# Values estimated by a neural network

Within ML-r²SCAN and r²SCAN+rVV10, AuZn2AlTe4 in P42mc is found to have a low-frequency dielectric constant of 11.7. Within ML-r²SCAN and PBEsol+U, CaAs$_2$O$_6$ in P-31m, no. 162 is found to have a low-frequency dielectric constant of 9.9. EuTiO$_3$F in C2/m, no. 12 was studied in ML-r²SCAN and HSE06, where its low-frequency dielectric constant equals 21.8. Ac$_3$Gd$_5$O$_{12}$ in I2$_1$2$_1$2$_1$, no. 24 was studied in ML-r²SCAN and HSE06, where its low-frequency dielectric constant equals 15.4. Within ML-r²SCAN, BaTl$_3$B$_3$S$_{11}$ in P2$_1$2$_1$2$_1$, no. 19 is found to have a low-frequency dielectric constant of 15.0. Sr$_3$Mg$_2$Ta$_3$Nb$_5$V$_2$O$_{30}$ in P-1, no. 2 was studied in ML-r²SCANh, where its low-frequency dielectric constant equals 35.5. Within ML-r²SCAN and r²SCAN+rVV10, Na3I2Br in P-3 is found to have a low-frequency dielectric constant of 5.80. Within ML-r²SCAN, ordered Mg$_{0.75}$Zn$_{0.25}$O in R-3m, no. 166 is found to have a low-frequency dielectric constant of 12.4.